Predictions of a model fitted to DFT (not calculations).

Ca₄Bi₂O (001) deposited on SrTiO₃ (110) by ML-r2SCAN+rVV10 with HSE06 band edges → valence offset (film less substrate) 3.6 eV
TbNiSb (110) deposited on Si (111) by ML-r2SCAN+rVV10 with HSE06 band edges (remark: 4f levels left out) → valence offset (film less substrate) 0.3 eV
BiFeO₃ (11-20) deposited on SiO₂ (110) [I-42d] by ML-r2SCAN+rVV10 with HSE06 band edges → valence offset (film less substrate) 2.1 eV
FeAs₂ (010) deposited on monoclinic Ga₂O₃ (100) by ML-r2SCAN+rVV10 with HSE06 band edges → valence offset (film less substrate) 1.9 eV